A fitted model's guesses for possibly hypothetical materials (not first-principles results).

| Formula | Symmetry | System | Functional | Remark | Result |
|---|---|---|---|---|---|
| monolayer PtSe2 on PdTe2 | - | - | ML-r2SCAN+rVV10 with HSE06 band edges | this method failed a lab check | electron barrier 0.75 eV |
| Be3CoTe3S | #11 | - | ML-GW (G0W0@r2SCAN) | - | predicted band gap 1.67 eV |
| La2Ni3PdSc4 | P-4m2 | - | ML-r2SCAN | - | plasma frequency 3.02 eV |
| ordered CuIn0.5Al0.5Te2 | #82 | hydrogen interstitial defect, under the most favorable growth conditions for the defect | ML-r2SCAN+rVV10 with HSE06 band edges | further charges may be stable | formation energy with Fermi level in mid gap 1.72 eV |
| glassy BaTe (atomic ratio Ba:Te = 35:65) | - | - | ML-r2SCAN+rVV10 | a learned potential made the glass | Young's modulus 25.8 GPa |
| BeSiP2 | #29 | (010) face | ML-r2SCAN | - | surface energy 1.03 J/m2 |
| In0.3125Ga0.6875As0.75Sb0.25/InAs1−xPx (x = 0.3125) interface, pseudomorphic on InP(001) | - | - | ML-HSE06+SOC | this method failed a lab check | hole barrier from the first layer into the second 0.29 eV |
| B2MoPd3Rh3W | #164 | (10-11) face | ML-r2SCAN | - | work function 4.70 eV |